README: all listed values are machine-learned estimates of what the stated method would give and should not be cited as calculations or measurements. Some random noise has been added.

Going by ML-predicted HSE06 hybrid DFT, the E<sub>b</sub> (isolated defects minus complex) for neutral defects for a Se<sub>O</sub>-H<sub>O</sub> pair in o-HfO<sub>2</sub> (Pca2<sub>1</sub>, orthorhombic) should be about 0.85 eV.
For a system consisting of La<sub>Si</sub>–Li<sub>i</sub> in elemental silicon-I, the ML-predicted HSE06 hybrid DFT binding energy E<sub>b</sub> for neutral defects (energy released on pairing) is 1.88 eV.
If ML-predicted r2SCAN meta-GGA is used for Ti(0001)/YF3(001) with an amount of H equivalent to 0.75 ML between film and substrate (remark: not checked against measurements), the resulting work of separation (relaxed separated slabs minus the joined interface, per unit area, with the impurity on its preferred side) is 1.17 J m-2.
For the E_bind (neutral defects, isolated defects minus complex) of interstitial Mn next to interstitial Ru in zinc-blende SiGe (F-43m, an ordered alloy), ML-predicted HSE06 hybrid DFT yields 1.09 eV.
Within ML-predicted HSE06 hybrid DFT, the pairing energy for neutral pair from neutral constituents (positive = bound) for a defect pair of a Pt interstitial defect and a vanadium interstitial defect in elemental silicon comes to 0.8 eV.
The ML-predicted HSE06 hybrid DFT pair binding energy (neutral charge states, negative if unbound) for a single Sn atom replacing W as a nearest neighbour of Be at a site normally held by W in monolayer WS2 is 1.4 eV.
